Calculated results with some random noise added

We ran approximate DFT-HSE06 on In on the Ga site neighboring Be on the Ga site in zinc-blende GaAs and found that its pairing energy for neutral defects (energy cost of separating the pair) is 0.05 eV. When Ge on Al's site next to a vacancy of N in wurtzite AlN (P63mc) is calculated with approximate DFT-HSE06, the pairing energy for Ge$_{\mathrm{Al}}^{-}$ + Vac$_{\mathrm{N}}^{-}$ -> (Ge$_{\mathrm{Al}}$–Vac$_{\mathrm{N}}$)$^{2-}$ (energy cost of separating the pair) is 2.81 eV. We ran approximate DFT-HSE06 on S on the C site neighboring P on the C site in 4H-SiC and found that its pairing energy for P$_{\mathrm{C}}^{+}$ + S$_{\mathrm{C}}^{2+}$ -> (P$_{\mathrm{C}}$–S$_{\mathrm{C}}$)$^{3+}$ (energy cost of separating the pair) is -0.8 eV. When Mg on the Al site neighboring Ca on the Al site in sapphire (Al$_{2}$O$_{3}$) is calculated with approximate DFT-HSE06, the pairing energy for E$_{F}$ at the CBM (energy cost of separating the pair) is -0.47 eV. When a vacant Hf site neighboring Sn on the Hf site in monoclinic HfO$_{2}$ is calculated with approximate DFT-HSE06 (remark: Sn_Hf–v_Hf(-4) may not be converged; Sn_Hf–v_Hf can rearrange into a lower defect; v_Hf(-4) may not be converged), the pairing energy for Sn$_{\mathrm{Hf}}^{0}$ + Vac$_{\mathrm{Hf}}^{4-}$ -> (Sn$_{\mathrm{Hf}}$–Vac$_{\mathrm{Hf}}$)$^{4-}$ (energy cost of separating the pair) is 0.07 eV.